Machine-learning estimates for materials that may not exist.

- Tc7C7ICl51 in C2/m: ML-r²SCAN+rVV10 cv at 298 K 0.540 kJ/(kg K)
- LaHf7Mg7NbO26 in Cm: ML-DFT-r2SCAN cv at 298 K 0.387 kJ/(kg K)
- SrCa5Sb4 in P-3m1: ML-r²SCAN+rVV10 cv at 298 K 0.312 kJ/(kg K)
- RhMoO3 in C2/c: ML-r²SCAN+U cv at 298 K 0.378 kJ/(kg K)
- Sr15TaP2N15 in Pnma: ML-DFT-r2SCAN cv at 298 K 0.385 kJ/(kg K)
- Y3Sc3Ag2Sn2Se14 in P6_3: ML-r²SCAN+rVV10 cv at 298 K 0.291 kJ/(kg K)
- MnSnVO6 in P4_2nm: ML-r²SCAN+U cv at 298 K 0.508 kJ/(kg K)
- UCoGa5 in P4/mmm: ML-DFT-r2SCAN cv at 298 K 0.256 kJ/(kg K)
- MnZnSb in F-43m: ML-DFT-r2SCAN cv at 298 K 0.300 kJ/(kg K)
- Ca3P2 in P-3m1: ML-r²SCAN+rVV10 cv at 298 K 0.633 kJ/(kg K)
- Mg6Zr4Al2O17 in P2_1/c: ML-DFT-r2SCAN cv at 298 K 0.632 kJ/(kg K)
- CaAl2GeO6 in Cc: ML-DFT-r2SCAN cv at 298 K 0.658 kJ/(kg K)
- Tm2Tc2O7 in Fd-3m: ML-r²SCAN+U cv at 298 K 0.325 kJ/(kg K)
- ZnAs in P63/mmc: ML-DFT-r2SCAN cv at 298 K 0.342 kJ/(kg K)
- Ga3AsS3 in R3m: ML-DFT-r2SCAN cv at 298 K 0.416 kJ/(kg K)
- LiGaAs2O7 in C2: ML-DFT-r2SCAN cv at 298 K 0.578 kJ/(kg K)
- GaHgPSeS4 in P-3m1: ML-r²SCAN+rVV10 cv at 298 K 0.348 kJ/(kg K)
- LiMnO(PO4) in P-1: ML-r²SCAN+U cv at 298 K 0.753 kJ/(kg K)
- langasite-type Sr3Ga3TaSi2O14: ML-DFT-r2SCAN cv at 298 K 0.448 kJ/(kg K)
- Sc(H2PO4)3 in R3c: ML-DFT-r2SCAN cv at 298 K 0.899 kJ/(kg K)
- Tl3Te3S5 in P-1: ML-r²SCAN+rVV10 cv at 298 K 0.224 kJ/(kg K)
- RhIrBr6 in C2: ML-r²SCAN+rVV10 cv at 298 K 0.244 kJ/(kg K)
- CsLaS2 in R-3m: ML-r²SCAN+rVV10 cv at 298 K 0.284 kJ/(kg K)
- RhCN3F15 in Cmmm: ML-DFT-r2SCAN cv at 298 K 0.803 kJ/(kg K)
- Si29C31 in Cm: ML-DFT-r2SCAN cv at 298 K 0.678 kJ/(kg K)
- SnSeO4 in P-1: ML-r²SCAN+rVV10 cv at 298 K 0.425 kJ/(kg K)
- YPtAs in P-62m: ML-DFT-r2SCAN cv at 298 K 0.200 kJ/(kg K)
- PuPbS3O3 in P4_2/m: ML-r²SCAN+rVV10 cv at 298 K 0.286 kJ/(kg K)
- MgZnS2 in P3m1: ML-r²SCAN+rVV10 cv at 298 K 0.574 kJ/(kg K)
- Nb4P3N in C2/m: ML-DFT-r2SCAN cv at 298 K 0.350 kJ/(kg K)
- BaMg2Mn2 in P4/nmm: ML-DFT-r2SCAN cv at 298 K 0.408 kJ/(kg K)
- Cu3BiIr2O8 in P3: ML-DFT-r2SCAN cv at 298 K 0.305 kJ/(kg K)